Predictions of a model fitted to DFT (not calculations).

[ML-r2SCAN+rVV10] Na3Cd2Sb3Te8 (P-3m1): distance to the next valence band = 0.157 eV
[ML-r2SCAN] Y6Fe5Co5 (I-43m): colour CIELAB (L*) = 79.1
[ML-r2SCAN+rVV10] Ca2YMg2Te5 (P-6): colour CIELAB (L*) = 54.1
[ML-r2SCAN] NaSr3NbO6 (R-3c): electron density of states mass = 3.5 m_e
[ML-r2SCAN+rVV10] La3PrSbAs3 (P222_1): states at Fermi level = 0.0352 per eV per atom
[ML-r2SCAN] Ti9In4C6 (P3m1): resistivity times mean free path along best axis = 15.0 ×10⁻¹⁶ Ω m²
[ML-r2SCAN+U] La2V6O13 (C2/m): log moment slope with log volume = 0.21
[ML-r2SCAN] Sr2ZnSiS5 (P4/nmm): electron density of states mass = 0.56 m_e